Compound	Space group	Functional	Lowest principal unscreened plasma frequency [eV]
Y5Ga3	P4/ncc	ML-r2SCAN meta-GGA	1.42
La2Ga14Ir8Pd7RhO8	#10	ML-r2SCAN meta-GGA	1.57
Au3Bi2Sb	Cmcm	ML-r2SCAN meta-GGA	6.23
BaNiPt2Ge2	#164	ML-r2SCAN meta-GGA	1.21
Ba2NiCd3Sb4	#115	ML-r2SCAN+rVV10	0.89
MnRuRh2	#139	ML-r2SCAN meta-GGA	3.47
CoNi3Ga4	I4/mmm	ML-r2SCAN meta-GGA	5.21
SrSc2MgAu2In3	Amm2	ML-r2SCAN meta-GGA	2.42